ML-r2SCAN with HSE06 band edges gives substitutional zirconium on the lanthanum site in LaCuO$_{2}$ (R$\bar{3}$m, no. 166) (at the chemical potential limit most favorable to the defect) (remark: further charges may be stable) a defect formation energy at mid-gap of 1.96 eV. ML-r2SCAN with HSE06 band edges gives C on P's site in MgP2 (P43212) (in the growth that favours it most) (remark: further charges may be stable) a defect formation energy at mid-gap of 2.33 eV.